Predictions of a model fitted to DFT:

[ML-r²SCAN+rVV10] rhombohedral Fe2 La1 Sr1 in R-3m, #166: reflectivity at 550 nm = 49.5 %